Provenance: each value below was estimated by a machine-learned model emulating the named method, and none was calculated or measured. Some random noise has been added.

Estimated r2SCAN | C occupying one Si site at an interface site in the In/Si(110) stack (remark: an idealized interface) | bulk-to-interface segregation energy | about -0.7 eV
In the case of an interface between Pd2As (relaxed from COD 9012381) and Si(001) containing one Mg atom in place of a host Si atom (remark: an idealized interface), the bulk-to-interface transfer energy (dopant energy at the best interface site minus that in the semiconductor) from estimated r2SCAN is -2.71 eV.
This section concerns IrSn on Ge(001) with the Li_i defect at the interface (remark: an idealized interface), whose segregation energy per atom (most stable interface position minus a position inside the semiconductor) in estimated r2SCAN is -0.90 eV.
The interfacial segregation energy (energy at the preferred interface site, taking the semiconductor interior as zero) that estimated r2SCAN assigns to interstitial Ta at the buried interface of Pt-covered Si(111) (remark: an idealized interface) is about -2.6 eV.
Estimated segregation energy (negative when the best interface site is more stable than a site inside the semiconductor) for interstitial H at the interface between V3Si and Si(110) (remark: an idealized interface) (estimated r2SCAN): -1.3 eV.
The entry for Sn occupying one Si site placed at the LaPd3-on-Si(001) interface (remark: an idealized interface) records the estimated r2SCAN solute segregation energy (energy with the dopant at its preferred interface site less that with it in the semiconductor) as about -0.16 eV.
For one Sb atom in place of a host Si atom at the junction of Sb and SiGe(110) (remark: an idealized interface), we find the estimated r2SCAN interface segregation energy to be about -0.7 eV.
